Machine-learning estimates, not calculations

formula & method & remark & ideal work of separation [J m-2] \\
\hline
tetragonal Zr3GeO8(001) with a monoclinic Nb2Se3(10-1) overlayer & surrogate r²SCAN+rVV10 & this method failed a lab check: work of separation & 0.4 \\
Fm-3m Ca(100) on P63/mmc MoSe2(0001) & surrogate r²SCAN+rVV10 & this method failed a lab check: work of separation & 1.1 \\
cubic ZnS(110) with a cubic AgCl(100) overlayer & surrogate r²SCAN+rVV10 & - & 0.5 \\
cubic FeNi3(110) with a cubic LaPb3(110) overlayer & surrogate r²SCAN+rVV10 & - & 2.6 \\
Ba(110)/rutile-structured IrO2(101) interface & surrogate r²SCAN+rVV10 & this method has passed no lab check, and failed one on pairs that react & 3.1 \\
antiperovskite Ti3AlN(110) with a tetragonal NbAs(001) overlayer & surrogate r²SCAN+rVV10 & - & 4.5 \\
tetragonal Ba2SnO4(001) with a L21 Co2MnAl(110) overlayer & surrogate r²SCAN+rVV10 & this method failed a lab check: work of separation & 1 \\
orthorhombic AlGaN2(010) [wurtzite (10-10)] with a tetragonal PrOI(001) overlayer & surrogate r²SCAN+rVV10 & - & 0.3 \\
hexagonal Nd(0001) with a monoclinic Hf2Te(001) overlayer & surrogate r²SCAN+rVV10 & - & 1.7 \\
tetragonal CdSnAs2(110) with a rhombohedral B6P(10-11) overlayer & surrogate r²SCAN+rVV10 & - & 2.5 \\
hexagonal K3P(0001) with a hexagonal Co(0001) overlayer & surrogate r²SCAN+rVV10 & this method failed a lab check: work of separation & 0.7 \\
cubic Lu2Ti2O7(100) with a tetragonal HfH2(112) overlayer & surrogate r²SCAN+rVV10 & this method failed a lab check: work of separation & 1.6 \\